Learned estimates of DFT results (not simulated directly):

Calculations on Th5SnPb2 (space group No. 140) with ML-r2SCAN yield a ρλ figure of merit along the worst transport axis of 32 ×10⁻¹⁶ Ω m². With ML-HSE06, we obtain for Ba3FeNiPO4F8 (space group No. 143) a double refraction of 0.04. With ML-r2SCAN+rVV10 shifted to the HSE06 gap, we obtain for SrMg2AsP (space group I4/mmm) a refractive index n in the crystallographic c direction at λ = 589 nm of 3.3. With ML-r2SCAN+rVV10 shifted to the HSE06 gap, we obtain for Cs6ICl5 (space group C2/m) a predicted onset energy in excess of the band gap E_g of 0.08 eV. With ML-r2SCAN, we obtain for Ir2Al2Si (space group No. 139) an elastic modulus of 240 GPa. Calculations on Ba3La5 (space group P6/mmm) with ML-r2SCAN yield an interband contribution to ε_2 at 3 eV of 6.1. Calculations on Sc2Ce5O13 (space group No. 146) with ML-r2SCAN yield a cohesive energy (E_coh) of 7.0 eV/atom. With ML-r2SCAN, we obtain for Na2NpHfN4 (space group No. 10) a phonon free energy at 100 K of 57 meV per atom. Calculations on Rb4RuH6 (space group No. 167) with ML-r2SCAN shifted to the HSE06 gap yield a photon energy hν at the 10 per micron onset of direct absorption of 4.1 eV. Calculations on SrZrSi2O7 (space group No. 5) with ML-r2SCAN yield an absolute hydrostatic piezoelectric constant d_h of 1.2 pC/N. Calculations on Ga3Pt7 (space group C2/m) with ML-r2SCAN yield a reflectance at a wavelength of 633 nm of 59 %. With ML-r2SCAN+rVV10, we obtain for FeGe4P4 (space group No. 1) a phonon cut-off frequency ν_max of 430 1/cm. Calculations on the junction between In0.125Ga0.875As0.1875P0.8125 and GaP, (110) orientation, at the in-plane lattice constant of GaAs with ML-HSE06 with spin–orbit coupling yield a predicted band gap E_g of GaP of 1.7 eV. With ML-r2SCAN, we obtain for PtSGa (space group F-43m) an rms Fermi velocity ⟨v_F²⟩^(1/2) of 6.4 ×10⁵ m/s. With ML-r2SCAN+rVV10 and r2SCAN, we obtain for Ag3Al2GaSe6 (space group No. 5) a binding energy of the electron polaron of 10 meV. With ML-r2SCAN, we obtain for cesium uranate (space group No. 139) a m_e* in the ab plane of 16 m0.